Estimated by a model fitted to DFT

Q: What does estimated r2SCAN+rVV10 give for tetragonal BaMoO4(001) covered by tetragonal Sn(110) (remark: this method failed a lab check: work of separation)?
A: The work per unit area to separate the interface into two free surfaces is 0.3 J/m^2.

Task: estimate the estimated r2SCAN+rVV10 result for Pmc21 ScAlN2(010) [wurtzite (10-10)] on Immm RbO(001).
Answer: work per unit area to separate the interface into two free surfaces 0.3 J/m^2

Q: What does estimated r2SCAN+rVV10 give for cubic IrP3(110) covered by tetragonal TiAl(001) (remark: this method failed a lab check: work of separation)?
A: The work per unit area to separate the interface into two free surfaces is 4.1 J/m^2.

Q: What does estimated r2SCAN+rVV10 give for cubic ScRh3(100) covered by cubic Ca(100)?
A: The work per unit area to separate the interface into two free surfaces is 3.1 J/m^2.

Task: estimate the estimated r2SCAN+rVV10 result for rhombohedral RbTmS2(0001) covered by tetragonal MnPt(001) (remark: this method failed a lab check: work of separation).
Answer: work per unit area to separate the interface into two free surfaces 0.4 J/m^2

Q: What does estimated r2SCAN+rVV10 give for AgMg(110) on Mo2N(100) (anti-anatase structure) (remark: this method has passed no lab check, and failed one on pairs that react)?
A: The reversible work per unit area to separate the interface into two free surfaces is 2.2 J/m^2.

Task: estimate the estimated r2SCAN+rVV10 result for rhombohedral NiS(10-11) covered by tetragonal TaP(001).
Answer: work per unit area to separate the interface into two free surfaces 3.3 J/m^2

Q: What does estimated r2SCAN+rVV10 give for I4/mmm Bi2O2Se(112) on P4/nmm NdSF(001)?
A: The work per unit area to separate the interface into two free surfaces is 0.5 J/m^2.

Q: What does estimated r2SCAN+rVV10 give for cubic CsPbF3(110) covered by orthorhombic Ti9Se2(010) (remark: this method failed a lab check: work of separation)?
A: The work per unit area to separate the interface into two free surfaces is 1 J/m^2.

Task: estimate the estimated r2SCAN+rVV10 result for cubic LiZnN(110) covered by cubic ScPt(110) (remark: this method failed a lab check: work of separation).
Answer: work per unit area to separate the interface into two free surfaces 3.3 J/m^2

Q: What does estimated r2SCAN+rVV10 give for rhombohedral Bi4Te3(10-14) covered by trigonal Sb2Te(0001) (remark: this method failed a lab check: work of separation)?
A: The work per unit area to separate the interface into two free surfaces is 0.4 J/m^2.

Task: estimate the estimated r2SCAN+rVV10 result for P63/mmc NiSb(0001) on P63/mmc Zn(0001).
Answer: work per unit area to separate the interface into two free surfaces 2.6 J/m^2

Q: What does estimated r2SCAN+rVV10 give for orthorhombic RuP2(010) covered by cubic VN(100) (remark: this method failed a lab check: work of separation)?
A: The work per unit area to separate the interface into two free surfaces is 1.7 J/m^2.

Task: estimate the estimated r2SCAN+rVV10 result for P6/mmm CoSn(0001) on Pm-3m NdCd(100).
Answer: work per unit area to separate the interface into two free surfaces 3.5 J/m^2

Task: estimate the estimated r2SCAN+rVV10 result for orthorhombic NiB(110) covered by monoclinic TaSb2(20-1).
Answer: work per unit area to separate the interface into two free surfaces 2 J/m^2

Q: What does estimated r2SCAN+rVV10 give for cubic TmAu(111) covered by cubic Al(111)?
A: The work per unit area to separate the interface into two free surfaces is 2.4 J/m^2.